At the ML-r²SCAN level, the potassium osmium oxide K2OsO4 (space group Amm2) shows a formation energy per atom of -1.53 eV/atom.

At the ML-r²SCAN level, K2SnGe3O9 (space group P63/m) shows a formation energy per atom of -1.95 eV/atom.

At the ML-r2SCAN+rVV10 level, a neutral Te vacancy in YAgTe2 (space group P-421m) (Te-rich) shows a defect formation enthalpy ΔHf of 2.98 eV.

According to ML-r²SCAN, glassy Al20Si10.4Ta5.4O64.2 (remark: a learned potential made the glass) has a static relative permittivity of 7.7.

According to ML-r²SCAN, the rhenium technetium oxide ReTc7O4 (space group R3m) has a predicted bandgap of 0.00 eV.

According to ML-r²SCAN, BaTeO4 (space group I41/a) has an ε(0) of 9.0.

According to ML-HSE, the sodium cerium sulfide NaCeS2 (space group R-3m) has a predicted bandgap of 2.91 eV.

According to ML-r2SCAN+U, the (011) surface of Sr2FeScO5 (space group Cmc21) has a surface energy γ of 1.10 J/m^2.

At the ML-r²SCAN level, Co2NpO2(PO4)2 (space group C2/m) shows an average electron effective mass of 10.3 mₑ.

According to ML-r²SCAN, a-ZrO2 covered by Rh3Fe, with 4.5 O/nm² at the interface (remark: a learned potential made the glass; this method failed a lab check) has an effective metal work function of 5.15 eV.

According to ML-r2SCAN+rVV10, glassy SiN0.136 (mass density 2.416 g cm⁻³) (remark: a learned potential made the glass) has a formation energy relative to the pure elements of 0.06 eV/atom.

According to ML-HSEsol, Cs10PAsSe8Cl4 (space group Imm2) has a formation energy per atom of -1.35 eV/atom.

According to ML-r²SCAN, Hf4Co2AsBi (space group Pm) has a Drude plasma frequency of 2.23 eV.

According to ML-r²SCAN, the Zn-Cu-Pd-Rh compound Zn18Cu6PdRh2 (space group Pm-3n) has a bulk modulus of 123 GPa.

According to ML-r2SCAN+rVV10, MgP2H2O7 (space group P1) (remark: without LO-TO splitting) has an ω_max(Γ) of 3136 cm-1.

At the ML-r2SCAN+rVV10 level, Ca3SbP (space group C2/m) shows a mh* of 0.57 mₑ.

At the ML model of the study of adsorption in HSE06+D4 (starting from r2SCAN's structures) level, InGeSiP(010) (space group Cc) shows a H adsorption energy (HSE06+D4) of -0.35 eV.

According to ML-r2SCAN+rVV10, RuAl(110) in contact with WSi-terminated W5Si3(110) (W5Si3 structure) (remark: this method failed a lab check) has an interface separation energy of 4.66 J/m^2.

According to ML-r2SCAN+rVV10, glassy arsenic-tellurium-selenium (58 at.% As, 21 at.% Te and 21 at.% Se) (remark: a learned potential made the glass) has a gravimetric density of 4.90 g cm⁻³.

According to an ML model of the study of adsorption in HSE06 (starting from r2SCAN+rVV10's structures), TmHS(20-21) (space group P-6m2) has an oxygen adsorption energy calculated with the HSE06 hybrid functional of 0.24 eV.

At the ML-r²SCAN level, Cu2InAl4 (space group P1) shows a formation energy per atom of -0.07 eV/atom.

At the ML-r²SCAN level, Nb3SbP2O12 (space group Cm) shows an ε(0) of 20.0.

At the ML-HSE level, glassy Si17Al11Sr6.4Y3.4O62.1 (remark: a learned potential made the glass) shows a predicted electronic gap counting tail states of 5.55 eV.

According to ML-r2SCAN+U, Sr8Ni3Ta4O24 (space group R-3m) has a shear modulus μ of 85 GPa.

According to ML-r2SCAN+rVV10 with HSE06 band edges, monolayer SnS2 on Td-WTe2 (remark: this method failed a lab check) has an n-type SBH of 0.26 eV.

According to ML-HSE, BaCoZrAuO6 (space group F-43m) has a high-frequency dielectric constant of 6.29.

According to ML-r²SCAN, amorphous SiO2/HfO2 with an oxide layer of 75% Zr and 25% Ti (remark: a learned potential made the glass; this method failed a lab check; the HfO2 is largely crystalline) has a Vt shift of -0.063 V.

At the ML-r2SCAN with HSE06 band edges level, N on O's site in Sr2CuGaO3S (space group P4/nmm) (remark: further charges may be stable) shows a (0/-1) defect level above the top of the valence band of 0.51 eV.

At the ML-HSE level, the (110) surface of Fe2SiN3 (space group Cmc21) (from the bulk band edges) shows an ionization potential (IP) of 5.48 eV.

According to ML-r²SCAN, a neutral O vacancy in In2WO6 (space group P321) (O-rich) has a defect formation enthalpy ΔHf of 4.37 eV.

At the ML-r2SCAN+rVV10 with HSE06 band edges level, Mg_i in calcium magnesium zinc phosphide CaMgZnP2 (space group P2/m) (remark: further charges may be stable) shows a (+1/0) defect level above the top of the valence band of 1.59 eV.

According to ML-r²SCAN, amorphous Si37Mo37Ti26 oxide (remark: a learned potential made the glass) has a static relative permittivity of 9.6.